Machine-learning estimates, not calculations

Compound, Space group, System, Theory, Result
monoclinic ZrO2, -, C_i interstitial next to a Ni_i interstitial, ML-HSE06, binding energy (positive if they attract) (C_i(-2) + Ni_i(0) → C_i–Ni_i(-2)) 0.95 eV
bixbyite In2O3, Ia-3, Al substituting for In in the first coordination shell of an interstitial H atom, surrogate HSE06, Fermi-level-dependent binding energy at the conduction band's bottom 0.23 eV
β-Ga2O3, -, Te_O substitution paired with a Cl interstitial, estimated HSE06, pair binding energy for a Fermi level at the host's own trapped hole's level -0.57 eV
zinc-blende AlAs, -, Ba on Al's site next to interstitial Na, surrogate HSE06, binding energy associated with Ba_Al(0) + Na_i(+1) → Ba_Al–Na_i(+1) 0.36 eV
rutile GeO2, -, W in place of one Ge atom beside Sb at a Ge site, ML-predicted HSE06, binding energy of the neutral pair 0.14 eV
theta-Al2O3, C2/m, F_O-La_Al complex, surrogate HSE06, pair binding energy (F_O(-1) + La_Al(0) → F_O–La_Al(-1)) 1.47 eV
ZrSiO4, I41/amd, Mg on Zr's site next to interstitial Co, estimated HSE06, binding energy of the 0 complex 2.42 eV
wurtzite GaN, -, As on Ga's site next to Hf on Ga's site, surrogate HSE06, binding energy (positive if they attract) (As_Ga(+2) + Hf_Ga(+1) → As_Ga–Hf_Ga(+3)) -0.81 eV
tetragonal SrTiO3, -, Ba_Sr-Zr_Sr complex, ML-predicted HSE06, binding energy of the complex formed via Ba_Sr(0) + Zr_Sr(0) → Ba_Sr–Zr_Sr(0) -0.1 eV
wurtzite ZnO, P63mc, first-neighbour pair formed by In substituting for Zn and a single Na interstitial, ML-predicted HSE06, binding energy (positive if they attract) (In_Zn(+1) + Na_i(+1) → In_Zn–Na_i(+2)) -0.48 eV
α-quartz SiO2, -, Cd on Si's site next to Y on Si's site, estimated HSE06, binding energy (attraction positive) for Cd_Si(-2) + Y_Si(-1) → Cd_Si–Y_Si(-3) -1.67 eV
A-type La2O3, -, F on O's site next to Mo on La's site, ML-estimated HSE06, binding energy (positive if they attract) (F_O(+1) + Mo_La(+1) → F_O–Mo_La(+2)) 0.03 eV
bulk 2H-MoS2, -, complex of Ba substituting for Mo and interstitial H at nearest-neighbour separation, ML-estimated HSE06, energy gain upon Ba_Mo(-1) + H_i(+1) → Ba_Mo–H_i(0) 1.17 eV
zinc-blende ZnSe, F-43m, nearest-neighbor pair of Li on the Zn site and substitutional Ca on the Zn sublattice, ML-predicted HSE06, energy gain upon Ca_Zn(0) + Li_Zn(-1) + h⁺ → Ca_Zn–Li_Zn(0) 0.11 eV
wurtzite AlN, -, nearest-neighbor pair of a Ni_i interstitial and Fe at an Al site, ML-predicted HSE06, binding energy (positive if they attract) (Fe_Al(0) + Ni_i(0) → Fe_Al–Ni_i(0)) 0.69 eV
zinc-blende GaAs, F-43m, Mo occupying one Ga site immediately neighbouring N on the As sublattice, surrogate HSE06, binding energy (positive if they attract) (Fermi level at the conduction band's bottom) 0.56 eV
BN, F-43m, Cl occupying one N site with an empty B lattice site as its nearest neighbour, surrogate HSE06, binding energy (positive if they attract) (Fermi level at the valence band's top) 2.76 eV
zinc-blende ZnTe, -, extra H atom between lattice sites and the Mg-on-Zn substitution on neighbouring sites, surrogate HSE06, energy gain upon Mg_Zn(0) + H_i(+1) → Mg_Zn–H_i(+1) 0.17 eV
monoclinic HfO2, -, vanadium at an interstitial site neighboring Sc incorporated on the Hf sublattice, surrogate HSE, binding energy Eb for Fermi level at the host's own trapped hole's level (positive if bound) 0.53 eV
4H-SiC, -, Re in place of one C atom paired with a H_i interstitial, estimated HSE06, binding energy (positive if they attract) (Re_C(+1) + H_i(-1) → Re_C–H_i(0)) 1.57 eV
diamond cubic Si, Fd-3m, substitutional Ba on the Si site next to an interstitial Co atom, estimated HSE06, "complex binding energy, Ba_Si(+1) + Co_i(+1) → Ba_Si–Co_i(+2) 0.48 eV"
β-Si3N4, -, Hf on Si's site next to S on N's site, ML-HSE06, neutral binding energy 0.91 eV
HfZrO4, Pc, "Lu_Zr substitutional defect directly beside substitutional Ba on the Hf site, an ordered alloy", ML-predicted HSE06, binding energy (positive if they attract) (between neutral defects) 0.53 eV
zinc-blende CdTe, F-43m, P on Te's site next to interstitial C, ML-HSE06, binding energy of the pair in charge state +1 1.7 eV